Estimates, from a fitted model

For each compound: ML-estimated fundamental gap [eV]; ML-estimated highest phonon frequency [cm-1]; ML-estimated elastic modulus [GPa]; ML-estimated volume per atom V₀ [Å³ per atom]; ML-estimated bulk modulus [GPa]
Ba₃MnPtO₆ | 1.89, 603, 121, 15.6, 110
Gd₀.₄₃Sc₁.₅₇Se₃ | 1.05, 277, 84, 24, 66
Ir₂MnO₉Sr₃ | 0.46, 691, 133, 12.2, 170
hexagonal Al₄.₅Sc₀.₅HO₈ [P6₃mc] | 6.98, 1462, 274, 9.0, 190
La₃Hf₃VO₁₃ | 3.13, 832, 173, 13.5, 140
KTb₂CuSe₄ | 1.62, 203, 65, 26, 49
AlAgSn2Se6 | 1.68, 367, 40.1, 26, 31
orthorhombic LiVAg₂Se₄ [Fddd] | 1.10, 402, 22.4, 25, 23